# A fitted model's guesses for real and hypothetical materials (not first-principles results)

- Bi9Sb in Cm: ML-r2SCAN+rVV10 ħω_p 1.61 eV
- CrNiPd14 in Amm2: ML-DFT-r2SCAN ħω_p 4.28 eV
- TiNbS in P4/nmm: ML-DFT-r2SCAN ħω_p 3.82 eV
- Ti5Ge in C2/m: ML-DFT-r2SCAN ħω_p 2.24 eV